Cu2O [#224], H interstitial defect / ML-r2SCAN meta-GGA (remark: further charges may be stable) / (+/0) level relative to the valence band maximum: 0.71 eV
Al5C3N [#186], S replacing N / ML-r2SCAN with HSE06 band edges (remark: further charges may be stable) / (+/0) level relative to the valence band maximum: 1.63 eV
BN [#194], C replacing N / ML-r2SCAN meta-GGA (remark: further charges may be stable) / (+/0) level relative to the valence band maximum: 0.10 eV
FrMg3BeAl5S12 [#143], native S interstitial / ML-r2SCAN with HSE06 band edges (remark: further charges may be stable) / (+/0) level relative to the valence band maximum: 0.89 eV